formula	functional	remark	effective work function [eV]
crystalline YTc on amorphous HfO2 with 7 O/nm² between them	ML-DFT-r2SCAN	a learned potential made the glass; this method failed a lab check	3.42